Properties predicted by machine learning for known or invented materials (not simulated directly).

We ran ML-r²SCAN on Au₂InIr in No. 187 and found that its interband part of Im ε(ω) at a photon energy of 2 eV is 16.6.
We ran ML-r²SCAN on V5Mo4Al in P4/mmm and found that its interband part of Im ε(ω) at a photon energy of 2 eV is 28.0.
We ran ML-r²SCAN on SrYIr2Si2 in P4mm and found that its interband part of Im ε(ω) at a photon energy of 2 eV is 14.6.
When CaGa₂GeMo₃RuW₄ in No. 82 is calculated with ML-r²SCAN, the interband part of Im ε(ω) at a photon energy of 2 eV is 28.7.
We ran ML-r²SCAN on Y₂Zr₁₆Cu₃Ag₂ in No. 129 and found that its interband part of Im ε(ω) at a photon energy of 2 eV is 22.7.
When Zr2NbMo3 in Cmmm is calculated with ML-r²SCAN, the interband part of Im ε(ω) at a photon energy of 2 eV is 16.6.
We ran ML-r²SCAN+rVV10 on Ba6PtN in P-31m and found that its interband part of Im ε(ω) at a photon energy of 2 eV is 6.20.
When Ca₃Al₂Ga₁₆Ag₈Rh₆ in No. 139 is calculated with ML-r²SCAN, the interband part of Im ε(ω) at a photon energy of 2 eV is 19.5.
We ran ML-r²SCAN on SrY6Sc10Zn5 in P4/mmm and found that its interband part of Im ε(ω) at a photon energy of 2 eV is 14.8.
We ran ML-r²SCAN on Mg₂Rh₅In in No. 55 and found that its interband part of Im ε(ω) at a photon energy of 2 eV is 22.1.
We ran ML-r²SCAN on Ta₁₄Al₂SnMoAu₂ in No. 25 and found that its interband part of Im ε(ω) at a photon energy of 2 eV is 28.7.
When LaMgPd₄ in No. 127 is calculated with ML-r²SCAN, the interband part of Im ε(ω) at a photon energy of 2 eV is 18.2.
We ran ML-r²SCAN on Y₁₅CoNi₉Ge₅Pt₃ in No. 156 and found that its interband part of Im ε(ω) at a photon energy of 2 eV is 16.9.
When BaAuPb in No. 194 is calculated with ML-r²SCAN, the interband part of Im ε(ω) at a photon energy of 2 eV is 13.3.
We ran ML-r²SCAN on LaCuAl in No. 62 and found that its interband part of Im ε(ω) at a photon energy of 2 eV is 23.3.
We ran ML-r²SCAN on Sc4Cu4Ni9Ru3 in P-6 and found that its interband part of Im ε(ω) at a photon energy of 2 eV is 26.0.